Machine-learning estimates, not calculations

tetragonal protactinium(110)/cubic lithium(100) stack by estimated r2SCAN+rVV10 → interfacial work of separation 2.37 J/m²
hexagonal cadmium(0001)/hexagonal ThNi2(10-11) stack by estimated r2SCAN+rVV10 → interfacial work of separation 1.89 J/m²
cubic cadmium oxide (100)/monoclinic bismuth vanadate (010) stack by estimated r2SCAN+rVV10 → interfacial work of separation 0.75 J/m²
cubic copper(100)/rhombohedral barium hexafluorogermanate (10-10) stack by estimated r2SCAN+rVV10 (remark: this method failed a lab check: work of separation) → interfacial work of separation 0.37 J/m²